Estimates for ideal, clean interfaces

NbB (111) grown on SrSi6N8 (100) by surrogate r²SCAN+rVV10 (remark: this method failed a lab check: work of separation) -> interfacial work of separation 2.77 J/m2
P-6m2 WC(11-20) on R-3m Sr3V2O8(01-12) by surrogate r²SCAN+rVV10 (remark: this method failed a lab check: work of separation) -> interfacial work of separation 1.26 J/m2